| Crystal | Theory | Remark | ΔE_f [eV/atom] |
|---|---|---|---|
| amorphous Ba58Ta42 (ρ = 2.259 g/cm³) | ML-r2SCAN+rVV10 | a learned potential made the glass | 0.3 |
| amorphous 53.9HfO2–33.7GeO2–12.4Ta2O5 (mol%) | ML-r2SCAN+rVV10 | a learned potential made the glass | -3.0 |
| amorphous Ge31Zr25Te38S6 | ML-r2SCAN+rVV10 | a learned potential made the glass | -0.4 |
| amorphous Hf0.74Y0.15Si0.11O1.703N0.148 | ML-r2SCAN+rVV10 | a learned potential made the glass | -3.5 |
| amorphous 77.3HfO2–13.6Al2O3–9.1TiO2 (mol%) | ML-r2SCAN+rVV10 | a learned potential made the glass | -3.6 |
| amorphous Hf80B13Y7 oxide | ML-r2SCAN+rVV10 | a learned potential made the glass | -3.6 |
| amorphous N62Ni38 | ML-r²SCAN | a learned potential made the glass | 0.2 |
| amorphous Sr42Y37Hf21 oxide | ML-r2SCAN+rVV10 | a learned potential made the glass | -3.5 |